Neural-network predictions (not simulated directly).

When O$_{3}$Rb$_{2}$Se (space group P321) is calculated with ML-hybrid DFT (HSE06), the predicted minimum direct energy gap is 5.70 eV.
We ran ML-DFT (r2SCAN) on Pd$_{6}$Pt$_{2}$Sn (space group P4$_{2}$/mnm) and found that its DOS(E$_{F}$) is 1.04 per eV per atom.
When GaMg$_{2}$N$_{4}$Ta (space group I-42m) is calculated with ML-DFT (r2SCAN), the bandgap (r2SCAN, SOC not included) is 2.94 eV.
We ran ML-DFT (r2SCAN) on BeCRh$_{3}$ (space group Pm-3m) and found that its ε$_{2}$^inter(1 eV) is 21.2.
When CaAgIn3 (space group P21/m) is calculated with ML-DFT (r2SCAN), the ρ$_{0}$ × λ is 19.8 ×10⁻¹⁶ Ω m².
When the (10-1) surface of BaCa2O3 (space group P1) is calculated with ML-DFT (r2SCAN), the height of occupied surface states above the valence-band maximum (VBM) is 0.151 eV.
When SmPO4 (space group I41/amd) is calculated with ML-DFT (r2SCAN), the T$_{D}$ is 474 K.
When a Mg-on-Y substitution (MgY) in O$_{4}$TaY (space group P2/c) (in the growth limit that most favours this defect) is calculated with ML-r2SCAN with HSE06 band edges (remark: further charges may be stable), the E$_{f}$(q = +2, E$_{F}$ = E$_{VBM}$) is 1.09 eV.
When Ca2MoP2Ru (space group P4/nmm) is calculated with ML-DFT (r2SCAN), the reflectivity at the dip wavelength is 37.9 %.
When C$_{12}$H$_{8}$Br$_{4}$NiO$_{2}$ (space group P2$_{1}$/c) is calculated with ML-r2SCAN+rVV10, the separation of the two highest valence bands in the VBM spin channel is 0.005 eV.
We ran ML-r2SCAN+rVV10 shifted to the HSE06 gap on Te2K3CuAs2 (space group R-3m) and found that its ordinary index n$_{o}$ at 589 nm (E ⊥ c) is 3.02.
When a neutral vacant Sc site (VSc) in Mg$_{2}$S$_{8}$ScTi$_{3}$ (space group C2/m) (Sc-rich) is calculated with ML-DFT (r2SCAN), the ΔM$_{tot}$ is -1.32 μB.